Estimates, from a fitted model

# ML-estimated thermal conductivity [W/m·K]; ML-estimated Debye temperature θ_D [kelvin]; ML-estimated heat of formation [eV per atom]; ML-estimated melting point [kelvin]
Tl2Cu0.05Ag0.95I3 | 0.228, 108, -0.52, 622
BaSiAg2Se4 | 0.469, 178, -0.9, 1191
LiZnF3 | 3.65, 464, -2.9, 1024
Ti3Te3.6Se0.4 | 1.39, 237, -0.9, 1528
Hf6Ga2Os | 10.7, 245, -0.48, 2032
CeSn2S5 | 0.95, 247, -1.1, 1265
CaTi2PbO6 [#99] | 2.49, 411, -3.0, 1630
erbium orthoaluminate | 6.7, 598, -3.8, 2190